ML-r²SCAN+rVV10 with HSE06 band edges gives interstitial Sn in RbCeSnSe4 in P4/nbm (in the growth that favours it most) (remark: further charges may be stable) a formation energy with Fermi level in mid gap of 1.7 eV.
an ML model of the study of a defect (r²SCAN, against HSE06's band edges) predicts that Li in an interstitial position (Li$_{i}$) in magnesium zirconate in R3c (remark: further charges may be stable) has a defect's formation energy in mid-gap, under the growth that favours it of -0.6 eV.